Predictions of a model fitted to DFT (not calculations).

When KPoTl (P4/nmm, tetragonal) is calculated with ML-HSE06, the predicted electronic band gap is 1.26 eV.
We ran ML-HSE06 on CaO14Sr4U3 (Cmce, orthorhombic) and found that its predicted electronic band gap is 3.86 eV.